Machine-learned estimates follow: all values approximate what the named method would give, and none is a calculation or measurement. Some random noise has been added.

Evaluating the defect-pair binding energy for the Nb-on-Al substitution and a single Co interstitial side by side in AlN (remark: all defects neutral) with surrogate HSE06 gives 0.7 eV.
When a defect pair in La2O3 with one Ag atom in place of a host La atom next to substitutional Sn on the La site is treated with surrogate HSE06, the association energy (energy released on pairing, with all species neutral) is 3.74 eV.
Question: For the C-on-O substitution and Ca occupying one Hf site side by side in HfO2 (P21/c), what is the binding energy (drop in energy from two distant neutral defects to one neutral pair) in surrogate HSE06? Answer: 2.2 eV.
The neutral binding energy (referenced to the two isolated neutral defects, positive if pairing is favoured) for one Na atom in an interstitial position captured by a vacancy left by a missing Si atom in Si2N2O, according to surrogate HSE06, is about 5.8 eV.
The surrogate HSE06 data give the association energy (energy released on pairing, with all species neutral) for La substituting for Ga in the first coordination shell of one Na atom in place of a host Ga atom in In0.5Ga0.5As, with In and Ga in alternate (001) planes (the real alloy is mostly random) as 0.0 eV.
